Values estimated by a neural network for possibly hypothetical materials.

ML-r²SCAN gives Al6V2Si2Rh2O21 (#1) a high-frequency dielectric constant of 4.0.
ML-r²SCAN predicts that Y3VO6 (#36) has a high-frequency dielectric constant of 4.4.
ML-HSE gives Sr3MgIrO6 (#167) a high-frequency dielectric constant of 4.3.
ML-r²SCANh predicts that Zn2Sn3Ta2O13 (#2) has a high-frequency dielectric constant of 4.2.
ML-HSE predicts that AgPa3O8 (#164) has a high-frequency dielectric constant of 5.0.
ML-r²SCAN gives Ag2Te (silver telluride) (#224) a clamped-ion permittivity ε∞ computed with the r2SCAN functional of 9.
ML-r²SCAN gives Cs2RbIrCl6 (#225) a high-frequency dielectric constant of 2.9.
ML-HSE gives MgIn11W12O48 (#38) a high-frequency dielectric constant of 5.1.
ML-r²SCAN and r²SCAN+rVV10 predicts that CaMn2As2 (#164) has a high-frequency dielectric constant of 10.
ML-r²SCAN predicts that Ag2ZnGeTeS3 (#2) has a high-frequency dielectric constant of 7.5.
ML-r²SCAN gives Rb15Li5Se6O4 (#167) a clamped-ion permittivity ε∞ computed with the r2SCAN functional of 3.3.
ML-HSE predicts that CdVO4 (#74) has a high-frequency dielectric constant of 3.9.